hexagonal MoS<sub>2</sub>(0001)/orthorhombic perovskite GdGaO<sub>3</sub>(110) by ML-r2SCAN+rVV10 with HSE06 band edges (remark: 4f levels left out) => band offset VBM(MoS<sub>2</sub>) − VBM(GdGaO<sub>3</sub>) 1.8 eV